Surrogate-model predictions

ML-estimated r2SCAN+rVV10 run on CaTiO3(010) (Pnma)/Cu3VS4(100) (P-43m) finished: work of separation = 1.09 J/m²
ML-estimated r2SCAN+rVV10 run on TaO2(101) (P42/mnm)/YTaO4(001) (P2/c) (remark: this method failed a lab check: work of separation) finished: work of separation = 2.58 J/m²
ML-estimated r2SCAN+rVV10 run on CrB(010) (Cmcm)/Ga2Te5(121) (I4/m) (remark: this method failed a lab check: work of separation) finished: work of separation = 2.76 J/m²
ML-estimated r2SCAN+rVV10 run on I4/mcm Hf2Ge(211) on Pm-3m RuAl(110) finished: work of separation = 4.05 J/m²
ML-estimated r2SCAN+rVV10 run on Y(0001) on Ca-ended CaSnO3(010) (orthorhombic perovskite structure) (remark: this method failed a lab check: a work of adhesion's change between two substrates) finished: work of separation = 1.76 J/m²
ML-estimated r2SCAN+rVV10 run on PdTe2(0001) (P-3m1)/Y2Si2O7(110) (C2/m) (remark: this method failed a lab check: work of separation) finished: work of separation = 0.43 J/m²
ML-estimated r2SCAN+rVV10 run on Pt3Sn(111) bonded to ReO3(110) (rhenium trioxide structure) (remark: this method has passed no lab check, and failed one on pairs that react) finished: work of separation = 0.55 J/m²
ML-estimated r2SCAN+rVV10 run on Pnnm Ti2Se(010) on P-3m1 La2O2S(0001) (remark: this method failed a lab check: work of separation) finished: work of separation = 1.53 J/m²
ML-estimated r2SCAN+rVV10 run on Sb(0001) (R-3m)/HfGe2(021) (Cmcm) finished: work of separation = 0.66 J/m²
ML-estimated r2SCAN+rVV10 run on YSi2(001) (I41/amd)/BaSnO3(100) (Pm-3m) (remark: this method failed a lab check: work of separation) finished: work of separation = 1.51 J/m²
ML-estimated r2SCAN+rVV10 run on Ta(110) (Im-3m)/MgB9N(0001) (R-3m) (remark: this method failed a lab check: work of separation) finished: work of separation = 3.88 J/m²
ML-estimated r2SCAN+rVV10 run on RbLuO2(10-14) (R-3m)/LaRhO3(001) (Pnma) finished: work of separation = 0.92 J/m²
ML-estimated r2SCAN+rVV10 run on P-3m1 PtSe2(0001) on Cmcm HfGe2(001) finished: work of separation = 0.78 J/m²
ML-estimated r2SCAN+rVV10 run on SrS2(001) (I4/mcm)/NaRhO2(10-14) (R-3m) finished: work of separation = 1.04 J/m²
ML-estimated r2SCAN+rVV10 run on Sn(100) (I41/amd)/MoSe2(0001) (P63/mmc) (remark: this method failed a lab check: work of separation) finished: work of separation = 0.43 J/m²
ML-estimated r2SCAN+rVV10 run on TiSi(001) (Pnma)/SrMg2Bi2(0001) (P-3m1) (remark: this method failed a lab check: work of separation) finished: work of separation = 1.2 J/m²